Approximate values from a learned model for possibly hypothetical materials (not first-principles results)

At the ML-r2SCAN and HSE06 level, Sr2RhTeO6 (space group I4/m) shows an electronic permittivity of 5.0.
At the ML-r2SCAN level, a-Si₀.₈Ba₀.₁B₀.₁O₀.₈₁N₀.₆₉ (remark: a learned potential made the glass) shows a static dielectric constant of 7.0.
At the ML-r2SCAN level, La4Pt9Ga24 (space group C2/m) shows an energy of formation of -0.7 eV per atom.
According to ML-PBEsol, MoGeGa (space group P4/nmm, tetragonal) has a shear modulus of 105 GPa.
According to ML-r2SCAN+rVV10, BGa₂CdSe₆ (space group C2/c, monoclinic) has a predicted band gap of 0.0 eV.
At the ML-RPBE level, the (001) surface of Cu5PbGe (space group P4/mmm) shows an adsorption energy of H by RPBE of 0.1 eV.
At the ML-r2SCAN on a learned potential's paths level, O diffusion via vacancies in dilithium 4,4'-biphenyldicarboxylate (C₁₄H₈Li₂O₄) (ion charge: -2, path: the easiest) shows a migration barrier of 1.4 eV.
According to ML-r2SCAN, Pd₅SrAs₂ (space group Immm, orthorhombic) has a plasma frequency of 3.3 eV.
According to ML-HSE06, La4Al3Zn2Cu3Te4Se10 (space group I-42m) has an electronic permittivity of 7.6.
According to ML-r2SCAN+U, HGaO2 (space group P-43m) has a predicted band gap of 4.0 eV.
At the ML-r2SCAN level, the point defect V_Zn (q = 0) in Zn₂Au₇Ag₃ (space group P2/m, monoclinic) (Zn-rich) shows a defect formation energy of 0.8 eV.
At the ML-r2SCAN level, Sr₂SbIrO₆ (space group C2/m, monoclinic) (at 300 K) shows an isotopically pure lattice thermal conductivity of 5 W/(m K).
At the ML-HSE06 level, the (10-10) surface of Sr3Al3TaSi2O14 (space group P321) (from the bulk band edges) shows an ionization potential of 8.0 eV.
At the ML-r2SCAN level, As2O3(SeO4)2 (space group C2/c) (at 300 K) shows an isotopically pure lattice thermal conductivity of 4 W/(m K).
At the ML-HSE06 level, HfLuSbO₆ (space group Pna2₁, orthorhombic) shows a predicted band gap of 5.4 eV.
At the ML-HSE06 level, WAg₂CaS₄ (space group P1, triclinic) shows a predicted band gap of 1.0 eV.